Compound & Space group & Case & Theory & Remark & (+/0) donor level above the valence band [eV] \\
\hline
Bi$_{5}$O$_{7}$(VO$_{3}$) & P2$_{1}$/c & Bi vacancy defect & ML-HSE06 & further charges may be stable & 1.09 \\
SrLaAgSe$_{2}$S & Cmcm & Zr-for-La substitution & ML-r2SCAN+rVV10 with HSE06 band edges & further charges may be stable & 1.82 \\
yttrium orthosilicate (Y$_{2}$SiO$_{5}$) & C2/c & Br-for-O substitution & ML-HSE06 & further charges may be stable & 5.46 \\
Ti$_{3}$Sn$_{7}$O$_{20}$ & Cmmm & Nb-for-Ti substitution & ML-HSE06 & further charges may be stable & 2.94 \\
BeSiS2 & I-42d & Si on S's site & ML-DD-RSH-CAM & further charges may be stable & 0.77 \\
La$_{2}$MgZnTe$_{5}$ & Cmc2$_{1}$ & Al-for-Mg substitution & ML-r2SCAN+rVV10 with HSE06 band edges & further charges may be stable & 1.29 \\
ordered In$_{0.75}$Ga$_{0.25}$P & P$\bar{4}$3m & Sn-for-In substitution & ML-r2SCAN with HSE06 band edges & further charges may be stable & 1.56 \\
LuVS4 & I41/amd & Y on Lu's site & ML-HSE06 & further charges may be stable & 0.01 \\